# Machine-learning estimates for possibly hypothetical materials (not simulated directly)

Q: What does ML-r2SCAN+rVV10 give for the Sr_In–In_Sr double antisite in Ba3Sr3In4P8 in P6_3mc (charge: 0)?
A: The energy required to interchange two atoms on nearby lattice sites is 1.7 eV.

Task: estimate the ML-HSE06 result for the (210) surface of ScN in Fm-3m (from the bulk band edges).
Answer: E_vac − E_VBM 3.9 eV

Task: estimate the ML-r2SCAN with HSE06's shift result for a-Sn0.42Ti0.4Hf0.11W0.07O2.07 (remark: a learned potential made the glass; this method failed a lab check).
Answer: estimated Tauc gap 3.8 eV

Q: What does ML-r2SCAN, quasi-harmonic to first order give for Mg2Mn3Al2Cu16Sn3 in P6_3mc?
A: The average linear CTE at room temperature (r2SCAN) is 17 ppm/°C.

Task: estimate the ML model of a dielectric-dependent hybrid + SOC result for the CaTiO3/NaSbO3 heterojunction, strained to BaTiO3 (001) (remark: this method failed a lab check).
Answer: valence band step from the second layer to the first layer 0.7 eV

Q: What does ML-HSE06 + SOC give for InAs0.875P0.125/AlAs0.4375Sb0.5625 on InP(110) (remark: this method failed a lab check)?
A: The valence band step from the second layer to the first layer is 0.1 eV.

Task: estimate the ML-r2SCAN result for the Tb8Ge9Te6N16 (112) surface in I4.
Answer: surface energy 1.0 J/m^2

Task: estimate the ML-r2SCAN+rVV10 with HSE06 band edges result for P63/mcm Ta5N6(10-10) on P-1 Mg2V2O7(001) (remark: this method failed a lab check).
Answer: ΦBn 0.4 eV

Q: What does ML-r2SCAN give for Sc5Ga4Ni5Sn2 in I4/mcm?
A: The bulk modulus B is 110 GPa.

Task: estimate the ML-r2SCAN result for a-Al0.56Si0.44O1.72 (remark: a learned potential made the glass).
Answer: estimated energy gap including band tails 4.5 eV

Q: What does ML-r2SCAN+rVV10 give for monolayer h-BN on In(001)?
A: The unrelaxed work of adhesion is 0.3 J/m^2.

Q: What does ML-r2SCAN+rVV10 give for SnWO4 in P21/m?
A: The estimated E_gap is 2.2 eV.

Task: estimate the ML-r2SCAN result for the CaFe2In3 (100) surface in F-43m.
Answer: vacuum work function 3.7 eV

Task: estimate the ML-HSE06 + SOC result for the AlPSb (75% Sb)/In0.9375Al0.0625As0.6875P0.3125 heterojunction, strained to InP (001) (remark: this method failed a lab check).
Answer: conduction band step from the first layer to the second layer -0.8 eV

Task: estimate the ML-r2SCAN+rVV10 with HSE06 band edges result for Ag(001) bonded to MgF2(110).
Answer: ΦBn 2.6 eV

Task: estimate the ML-r2SCAN result for the Y2Cr4Al3C3 (001) surface in C2/c.
Answer: surface energy 1.8 J/m^2

Task: estimate the ML-r2SCAN result for ScReIn in Cmcm.
Answer: formation energy -0.3 eV/atom

Task: estimate the ML-RPBE result for the Rh7Zn4Cd (101) surface in P-1.
Answer: vacuum work function 4.5 eV

Task: estimate the ML-r2SCAN+rVV10 with HSE06 band edges result for the cubic LaAlO3(110)/cubic CuI(110) interface.
Answer: valence band step from the substrate to the film -2.5 eV

Task: estimate the ML-r2SCAN+rVV10 result for RbK2InCl4 in P2/m.
Answer: hole eff. mass 6 m₀

Q: What does ML-r2SCAN give for Os4GeSi3 in P-1 (at T = 300 K)?
A: The phonon thermal conductivity of the isotopically pure crystal is 8 W m-1 K-1.

Q: What does ML-r2SCAN+rVV10 with HSE06 band edges give for Ru(0001) bonded to CaF2(110)?
A: The ΦBn is 4.3 eV.

Q: What does ML-RPBE give for the Co2RuGa4 (001) surface in P4/mmm?
A: The energy of chlorine adsorption with the revised Perdew–Burke–Ernzerhof (RPBE) functional is -1.0 eV.

Task: estimate the ML-r2SCAN result for MgYb2F8 in P2_1/c.
Answer: formation energy -3.9 eV/atom

Q: What does ML-r2SCAN+rVV10 give for amorphous zirconium hafnium oxynitride (Zr0.68Hf0.32O1.455N0.364) (remark: a learned potential made the glass)?
A: The E-modulus is 150 GPa.

Task: estimate the ML-r2SCAN result for LuBeScHfO6 in P2_1.
Answer: estimated E_gap 5.1 eV

Q: What does ML-r2SCAN give for TaRh5 in Cmmm?
A: The estimated E_gap is 0.0 eV.

Task: estimate the ML-r2SCAN result for HfPt5Ni2 in I4/mmm.
Answer: ρ(300 K) 21 μΩ-cm

Task: estimate the ML-r2SCAN+rVV10 with HSE06 band edges result for the Sn(110)/HfSiO4(101) contact (remark: this method failed a lab check).
Answer: ΦBn 3.8 eV

Task: estimate the ML-r2SCAN result for the TeGeH6 (111) surface in Cc.
Answer: E_vac − E_VBM 6.2 eV

Task: estimate the ML-r2SCAN with HSE06 band edges result for a film of Mo2C on ZnO(000-1) (remark: this method failed a lab check).
Answer: ΦBn 0.2 eV

Task: estimate the ML-r2SCAN result for the Na4ScIn3S8 (10-17) surface in R-3m.
Answer: surface energy 0.4 J/m^2